Estimates for ideal, clean interfaces

tantalum disilicide (10-11) (P6₄22) on RbErS₂ (0001) (R-3m) by ML-predicted r²SCAN+rVV10 (remark: this method failed a lab check: work of separation) → work per unit area to separate the interface into two free surfaces 0.4 J/m^2
CoPt (100) (P4/mmm) on Mo₅Ge₃ (101) (I4/mcm) by ML-predicted r²SCAN+rVV10 → work per unit area to separate the interface into two free surfaces 4.1 J/m^2